Surrogate-model predictions

estimated r2SCAN run on Cu2O (space group Pn-3m), Ta migration by the interstitial mechanism, cuprite, charge +2 finished: long-range migration barrier = 1.03 eV
ML-predicted HSE06 run on zinc-blende GaAs, Te substituting for As with substitutional Y on the Ga site as its nearest neighbour finished: binding energy in the neutral charge state = 0.05 eV
ML-estimated HSE06 run on alpha-quartz SiO2 (space group P3221), lithium in place of one silicon atom next to a nitrogen atom occupying an oxygen site finished: charge-conserving binding energy for Li_Si(-3) + N_O(-1) → Li_Si–N_O(-4) = -2.56 eV
ML-predicted HSE06 run on wurtzite GaN, substitutional rhenium on the gallium sublattice beside arsenic substituting for nitrogen (remark: shallow levels aren't counted) finished: ε(+3/+2) referenced to the valence band edge = 0.62 eV